crystal  symmetry  case  functional  result
K2RuBr4Cl2  P-62c  -  ML-r2SCAN+rVV10  estimated smallest direct gap 0.44 eV
Ca2SeO5  I4mm, tetragonal  -  ML-DFT (r2SCAN)  hole Fröhlich parameter α_h 6.8
GaGeS  P-3m1, trigonal  at 300 K  ML-r2SCAN+rVV10  median relaxation time τ of the heat carriers 32.0 ps
Cu2AuGa  Pmmn, orthorhombic  -  ML-DFT (r2SCAN)  single-crystal elastic constant C66 35.9 GPa
Y4Pd2Au3  C2/m, monoclinic  -  ML-DFT (r2SCAN)  single-crystal elastic constant C33 129 GPa
Tl3NbSe4  I-43m, cubic  -  ML-r2SCAN+rVV10 and r2SCAN  hole polaron effective mass 1.29 mₑ
Hf3CoZn2Al3  P-62m  -  ML-DFT (r2SCAN)  unscreened intraband plasma energy 2.73 eV
ZnCdSi2As4  I-4  -  ML-DFT (r2SCAN)  single-crystal elastic constant C33 102 GPa